Machine-learning estimates, not calculations

ML-estimated r2SCAN+rVV10 gives cubic LaRu2(111)/hexagonal AlN(0001)A (remark: this method failed a lab check: work of separation) a separation work of 3.42 J m⁻².

ML-estimated r2SCAN+rVV10 predicts that cubic Li2S(110)/orthorhombic MoO3(100) has a separation work of 0.59 J m⁻².

ML-estimated r2SCAN+rVV10 gives orthorhombic perovskite SrNbO3(100)/hexagonal Ti2AlC(0001) a separation work of 2.88 J m⁻².

ML-estimated r2SCAN+rVV10 predicts that tetragonal Nb4N5(001)/cubic YN(100) (remark: this method failed a lab check: work of separation) has a separation work of 1.99 J m⁻².

ML-estimated r2SCAN+rVV10 predicts that D8m W5Si3(100)/orthorhombic BaMgF4(010) (remark: this method failed a lab check: work of separation) has a separation work of 0.61 J m⁻².

ML-estimated r2SCAN+rVV10 gives hexagonal Ti2InN(0001)/cuprite Cu2O(111) (remark: this method failed a lab check: work of separation) a separation work of 4.82 J m⁻².

ML-estimated r2SCAN+rVV10 gives cubic RuAl(111)/NaCl-type LiI(100) (remark: this method failed a lab check: work of separation) a separation work of 1.13 J m⁻².

ML-estimated r2SCAN+rVV10 predicts that P4/mmm NbIr(101) on Fd-3m ScNi2(111) has a separation work of 4.61 J m⁻².